# Approximate values from a learned model (not first-principles results)

Within ML-r2SCAN, Fe3Ba5O13 (No. 176) is found to have a mean linear CTE at room temperature of 14.8 ×10⁻⁶ K⁻¹.
Within ML-r2SCAN+rVV10, a film of BaS (100) on trigonal SiO2 (10-10) (remark: this method failed a lab check) is found to have a separation work of 1.55 J/m².
Within ML-r2SCAN, Sn6Au3Co (No. 156) is found to have an elastic shear modulus of 24.1 GPa.
Within ML-r2SCAN+rVV10, the (111) surface of SbO(AsO4) (P21/c) is found to have an ionization potential (IP) of 7.91 eV.
Ca5La2Sc3Ag5Br18Cl12 (Cm) was studied in ML-HSE06, where its predicted energy band gap equals 3.82 eV.
Within ML-r2SCAN+rVV10 with HSE06 band edges, an O substitutional on As (O_As) in MgSr2As2 (No. 36) (remark: further charges may be stable) is found to have a (+/0) charge transition level above the VBM of 1.42 eV.
GaPd5Zr(201) surface (No. 123) was studied in ML-PBEsol, where its work function equals 4.65 eV.
Pt3Ca on amorphous ZrO2 was studied in ML-r2SCAN (remark: a learned potential made the glass; this method failed a lab check), where its EWF equals 4.14 eV.
Within ML-r2SCAN, the ScPd/H-terminated diamond (100) interface is found to have an interfacial energy of 1.40 J/m².
Within ML-r2SCAN, V8Sn2GdSbO28 (No. 2) is found to have a mean linear CTE at room temperature of 7.6 ×10⁻⁶ K⁻¹.
Within ML-r2SCAN, BaSb on an a-HfO2 substrate (remark: a learned potential made the glass) is found to have a W_sep (unrelaxed) of 1.70 J/m².
Migration of the Si vacancy in lithium disilicate (Li2Si2O5) (No. 60) (ion charge: 2, path: the easiest) was studied in ML-r2SCAN on a learned potential's paths, where its diffusion energy barrier equals 1.72 eV.
Within ML-r2SCAN+D3, amorphous Ge–Sb–Se–S (16 at.% Ge, 33 at.% Sb, 26 at.% Se and 25 at.% S) (remark: a learned potential made the glass) is found to have a per-atom formation energy of -0.15 eV atom⁻¹.
Dy vacancy in DyPdBi (F-43m) was studied in ML-r2SCAN with HSE06 band edges (remark: further charges may be stable; 4f levels left out), where its (0/-) charge transition level above the VBM equals 0.00 eV.
La2SiP2S2(010) surface (No. 74) was studied in ML-RPBE, where its DFT (RPBE) adsorption energy for H* equals 0.61 eV.
Within ML-r2SCAN with HSE06 band edges, a Zn-on-Al antisite (Zn_Al) in Al3Zn2Na3S8 (No. 81) (growth conditions giving the lowest defect formation energy) (remark: further charges may be stable) is found to have an E_form (EF at midgap) of 0.18 eV.
Within ML-r2SCAN, InBa2AsTe2 (No. 62) is found to have a predicted energy band gap of 0.97 eV.
Within ML-r2SCAN, Cr7AgO16 (No. 65) is found to have an elastic shear modulus of 99 GPa.
Within ML-r2SCAN, SrBePF (R-3m) is found to have a bulk elastic modulus of 76 GPa.
A Sn vacancy defect (Vac_Sn) in SnZnBaSe4 (No. 43) was studied in ML-r2SCAN+rVV10 with HSE06 band edges (remark: further charges may be stable), where its (0/-) charge transition level above the VBM equals 1.78 eV.
Within ML-r2SCAN+rVV10, a film of Mg3Sb2 (0001) on Ba2ZnN2 (101), coincidence cell 3 (remark: this method failed a lab check) is found to have a separation work of 1.36 J/m².
amorphous Ti44Ni28Nb28 oxide was studied in ML-r2SCAN (remark: a learned potential made the glass), where its zero-frequency dielectric constant equals 24.5.
crystalline MoAlC2 on amorphous SiO2 was studied in ML-r2SCAN (remark: a learned potential made the glass; this method failed a lab check), where its EWF equals 3.83 eV.
Ti2CrAs4 (No. 164) was studied in ML-HSE06, where its predicted energy band gap equals 0.00 eV.